{"compound": "hexagonal Ba3BO3P", "space_group": "P6_3/mmc, no. 194", "method": "ML-r2SCAN+rVV10", "formation energy per atom [eV atom⁻¹]": -2.57}
{"compound": "amorphous Hf87Ca13 oxide", "method": "ML-r2SCAN+rVV10", "remark": "a learned potential made the glass", "E [GPa]": 138}